ML-r2SCAN gives FePdTe4 (P2/m) an intrinsic resistivity at 300 K of 51 μΩ cm.
ML-r²SCAN with hybrid band edges gives the Ga0.6Al0.4O1.5/4H-SiC interface (remark: a learned potential made the glass; this method failed a lab check) a conduction-band edge of Ga0.6Al0.4O1.5 above that of 4H-SiC of -0.5 eV.